Rough figures, taken from calculations and perturbed at random.

Approximate HSE06+SOC ΔEc (MgSe0.75Te0.25 relative to GaSb) for the junction between gallium antimonide and MgSe1−xTex (x = 0.25) on a (110) GaSb substrate (remark: this method failed a lab check: barrier for electrons): 0.06 eV.
For Ge/In0.3125Ga0.6875As0.3125P0.6875 on AlAs0.9375P0.0625(110) (remark: this method failed a lab check: barrier for electrons), approximate HSE06+SOC gives the ΔEc (In0.3125Ga0.6875As0.3125P0.6875 relative to Ge) as 0.03 eV.
Next is the junction between In0.5Al0.5As0.9375P0.0625 and In0.75Al0.25As0.125P0.875 on a (001) InP substrate, where approximate HSE06+SOC puts the ΔEc (In0.75Al0.25As0.125P0.875 relative to In0.5Al0.5As0.9375P0.0625) at 0.12 eV.
The value we adopt for the approximate HSE06+SOC ΔEc (Si0.21875Ge0.6875Sn0.09375 relative to Si0.9375Sn0.0625) of the junction between Si1−xSnx (x = 0.0625) and Si0.21875Ge0.6875Sn0.09375 on a (110) Si0.28125Ge0.71875 substrate is 0.1 eV.
With the approximate HSE06+SOC functional, the ΔEc (InP relative to Zn0.375Cd0.625S0.6875Te0.3125) for the junction between Zn0.375Cd0.625S0.6875Te0.3125 and indium phosphide on a (110) InP substrate (remark: this method failed a lab check: barrier for electrons) works out to about -0.03 eV.
Note on the junction between In0.9375Ga0.0625As0.3125Sb0.6875 and In0.6875Ga0.3125As0.25Sb0.75 on a (110) In0.375Al0.625Sb substrate (remark: a layer has next to no gap): ΔEc (In0.6875Ga0.3125As0.25Sb0.75 relative to In0.9375Ga0.0625As0.3125Sb0.6875) with approximate HSE06+SOC is -0.16 eV.
